Machine-learning estimates, not calculations

{"compound": "quartz-type germanium dioxide", "system": "copper replacing germanium paired with indium replacing germanium", "method": "estimated HSE06 hybrid DFT", "binding energy of the complex (EF at midgap, positive means attraction) [eV]": -0.1}
{"compound": "B1 magnesium oxide", "system": "carbon replacing oxygen paired with lithium replacing magnesium", "method": "ML-HSE06 hybrid DFT", "binding energy of the complex (C_O^-1 + Li_Mg^-1 → (C_O–Li_Mg)^-2, positive means attraction) [eV]": -0.53}
{"compound": "cubic zinc sulfide", "system": "arsenic replacing zinc paired with magnesium replacing zinc", "method": "ML-predicted HSE06 hybrid DFT", "binding energy of the complex (As_Zn^+1 + Mg_Zn^0 → (As_Zn–Mg_Zn)^+1, positive means attraction) [eV]": 0.17}
{"compound": "wurtzite gallium nitride", "system": "iron replacing gallium paired with manganese replacing gallium", "method": "ML-estimated HSE06 hybrid DFT", "remark": "shallow levels aren't counted", "(+2/+1) defect level above the top of the valence band [eV]": 0.22}